Properties predicted by machine learning for real and hypothetical materials (not first-principles results).

ML-r²SCAN run on Ba1 Ge2 Pt2 in C2/m finished: real permittivity ε′ at 633 nm = 2
ML-r²SCAN run on tantalum phosphide (TaP) in P6_3/mmc finished: ratio of absorption cross-section to particle volume for a small sphere suspended in water at wavelengths of 400 to 700 nm = 13 μm²/μm³
ML-r²SCAN run on Mn1 Rh2 Sc1 in P4/mmm finished: luminous transmittance T_lum for a 10 nm thin film = 26 %
ML-r²SCAN run on Au2 Gd1 Ge2 in I4/mmm finished: DOS at EF = 0.25 per eV per atom
ML-r²SCAN run on Au18 Ba15 Hg1 Mn1 in P4/nmm finished: ħω_p (max) = 3.3 eV
ML-r²SCAN run on Mg2PbO4 in Pbam finished: stiffness coefficient c33 = 278 GPa
ML-r2SCAN+rVV10 and r2SCAN run on Be3 Hg1 S4 in P-43m finished: maximum e31,f of a clamped film = 0.25 C m⁻²
ML-r²SCAN run on Ba1 Mg1 Sn1 in Pnma, (100) facet finished: directionally averaged tensile surface stress = 0.6 N/m
ML-r2SCAN+rVV10 run on Ba7Mn2ZnIr in Fmmm finished: density of states at the Fermi level with spin-orbit coupling = 0.8 per eV per atom
ML-HSE06 run on Ni1 O4 Pd5 in I-4m2 finished: saturation magnetisation μ_0M_s = 0.01 T
ML-r²SCAN run on Ba2 O2 Rb2 Se4 U1 in P-1, at T = 300 K finished: thermal diffusivity due to phonons = 0.5 mm²/s
ML-r2SCAN+rVV10 run on film of cubic Ge(111) on trigonal Ac2O3(0001) finished: interface dipole barrier = 1.8 eV
ML-r²SCAN run on B6 Fe1 In1 Re2 W4 in I4mm finished: atomization energy per atom with SOC = 6.5 eV atom⁻¹
ML-r²SCAN run on Fe3 Pd4 V2 in C2/m finished: ρλ product along the least favorable axis = 22 ×10⁻¹⁶ Ω m²
ML-r²SCAN run on Cu5 Lu6 Mg1 in Cmmm finished: imaginary part of the interband dielectric function at 1.5 eV = 11
ML-r²SCAN run on La2RhPt7Sn in Amm2 finished: imaginary part of the interband dielectric function at 2 eV = 23